# Properties predicted by machine learning for possibly hypothetical materials (not simulated directly)

an ML model of a dielectric-dependent hybrid with spin–orbit coupling run on junction between β-(In0.25Ga0.75)2O3 and β-(Al0.25Ga0.75)2O3, coherently strained to (001)-oriented β-AlIn0.25Ga0.75O3 (remark: this method failed a lab check) finished: valence band offset of the first layer with respect to the second layer = 0.13 eV